| compound | space group | method | Poisson coefficient |
|---|---|---|---|
| Cu₃Pt₂ | R3̄m | ML-r²SCAN | 0.335 |